rhombohedral Pd6K8Se13 in R-3m by ML-DD-RSH-CAM with spin-orbit coupling → predicted band gap 1.85 eV
amorphous NbTaO5 on monolayer WSe2 by ML-r2SCAN with hybrid band edges (remark: a learned potential made the glass; this method failed a lab check) → electron barrier -0.25 eV
tetragonal AlMg2AgSe4 in I-42m by ML-DFT-HSE06 → electronic permittivity 4.96
monoclinic RhSc3B4 in C2/m by ML-DFT-r2SCAN → plasma frequency 2.83 eV